Surrogate-model predictions

A carbon–vacancy defect pair (C(Ga)–V(Ga)) in monoclinic Ga₂O₃ was studied in ML-HSE06, where its binding energy (positive if they attract) (C_Ga(+1) + v_Ga(-3) → C_Ga–v_Ga(-2)) equals 2.02 eV.
Within ML-estimated HSE06, a molybdenum–selenium defect pair (Mo(In)–Se(P)) in zinc-blende InP is found to have a binding energy (positive if they attract) (Mo_In(-1) + Se_P(+1) → Mo_In–Se_P(0)) of 0.69 eV.
A fluorine–manganese defect pair (Fᵢ–Mnᵢ) in zinc-blende Si₀.₅Ge₀.₅ (ordered arrangement of the alloy atoms) was studied in ML-predicted HSE06, where its binding energy (positive if they attract) (between neutral defects) equals 1.57 eV.
Within ML-HSE06, an iron–cobalt defect pair (Fe(B)–Coᵢ) in zinc-blende BN is found to have a binding energy (positive if they attract) (Fe_B(0) + Co_i(+2) → Fe_B–Co_i(+2)) of 0.79 eV.
Be on Zr's site next to In on Zr's site in monoclinic ZrO2 (space group P21/c) was studied in estimated HSE06, where its binding energy (positive if they attract) (Fermi level at the host's own trapped hole's level) equals 0.92 eV.
A calcium–nitrogen defect pair (Ca(Al)–N(O)) in theta-Al₂O₃ was studied in ML-predicted HSE06, where its binding energy (positive if they attract) (Fermi level at the conduction band's bottom) equals -1.08 eV.
Ca on Hf's site next to N on O's site in HfZrO4 (space group Pc) (an ordered alloy) was studied in ML-estimated HSE06, where its binding energy (positive if they attract) (between neutral defects) equals 2.54 eV.
A complex of the cobalt interstitial and the vanadium interstitial in diamond cubic Si (space group Fd-3m, no. 227) was studied in surrogate HSE06, where its binding energy (positive if they attract) (Co_i(0) + vanadium_i(0) → Co_i–vanadium_i(0)) equals 0.93 eV.
Within surrogate HSE06, Ti on C's site next to vanadium (V, which isn't a vacancy) on Si's site in 4H-SiC (space group P63mc) is found to have a binding energy (positive if they attract) (Ti_C(0) + vanadium_Si(+1) → Ti_C–vanadium_Si(+1)) of 1.1 eV.
Within ML-HSE06, Re on W's site next to Ta on W's site in 2H-WS2 (space group P63/mmc) is found to have a binding energy (positive if they attract) (Fermi level at the conduction band's bottom) of -0.06 eV.
A carbon–carbon defect pair (C(La)–Cᵢ) in A-type La₂O₃ was studied in surrogate HSE06, where its binding energy (positive if they attract) (C_La(+1) + C_i(+2) → C_La–C_i(+3)) equals 2.84 eV.
A carbon–antimony defect pair (C(Zn)–Sb(Zn)) in wurtzite ZnO (space group P6₃mc, no. 186) was studied in surrogate HSE06, where its binding energy (positive if they attract) (C_Zn(+2) + Sb_Zn(+3) → C_Zn–Sb_Zn(+5)) equals -1.5 eV.
Within ML-estimated HSE06, a beryllium–hydrogen defect pair (Beᵢ–Hᵢ) in wurtzite GaN is found to have a binding energy (positive if they attract) (Fermi level at the valence band's top) of -0.73 eV.
A magnesium–silicon defect pair (Mg(Hf)–Si(O)) in monoclinic HfO₂ (space group P2₁/c, no. 14) was studied in estimated HSE06, where its binding energy (positive if they attract) (Mg_Hf(-2) + Si_O(+6) → Mg_Hf–Si_O(+4)) equals 4.28 eV.
Within estimated HSE06, a beryllium–chromium defect pair (Be(Zn)–Crᵢ) in zinc-blende ZnSe is found to have a binding energy (positive if they attract) (Fermi level at mid-gap) of 0.25 eV.
Within ML-HSE06, a boron–manganese defect pair (B(Mg)–Mnᵢ) in B1 MgO is found to have a binding energy (positive if they attract) (B_Mg(+1) + Mn_i(+4) → B_Mg–Mn_i(+5)) of 0.27 eV.
An iodine–zinc defect pair (I(Se)–Zn(W)) in 2H-WSe₂ was studied in ML-estimated HSE06, where its binding energy (positive if they attract) (I_Se(+1) + Zn_W(-4) → I_Se–Zn_W(-3)) equals 1.77 eV.
A lithium–tungsten defect pair (Li(In)–W(In)) in c-In₂O₃ was studied in surrogate HSE06, where its binding energy (positive if they attract) (between neutral defects) equals 5.54 eV.
A manganese–titanium defect pair (Mn(Al)–Ti(Al)) in wurtzite AlN (space group P6₃mc, no. 186) was studied in surrogate HSE06, where its binding energy (positive if they attract) (Mn_Al(-1) + Ti_Al(-1) → Mn_Al–Ti_Al(-2)) equals -0.28 eV.
Within surrogate HSE06, an aluminum–chlorine defect pair (Al(Zn)–Cl(Te)) in zinc-blende ZnTe is found to have a binding energy (positive if they attract) (Fermi level at mid-gap) of -0.15 eV.
A sodium–fluorine defect pair (Na(Ga)–Fᵢ) in ZB GaAs was studied in surrogate HSE06, where its binding energy (positive if they attract) (Na_Ga(-2) + F_i(+1) → Na_Ga–F_i(-1)) equals 1.13 eV.
Within ML-estimated HSE06, a vacancy–manganese defect pair (V(As)–Mnᵢ) in cubic AlAs is found to have a binding energy (positive if they attract) (v_As(+1) + Mn_i(+1) → v_As–Mn_i(+2)) of 0.96 eV.
Within surrogate HSE06, a calcium–chlorine defect pair (Ca(Be)–Cl(O)) in wurtzite BeO is found to have a binding energy (positive if they attract) (between neutral defects) of 1.05 eV.
Within ML-HSE06, a copper–hydrogen defect pair (Cuᵢ–Hᵢ) in zinc-blende BAs is found to have a binding energy (positive if they attract) (Fermi level at mid-gap) of 1.22 eV.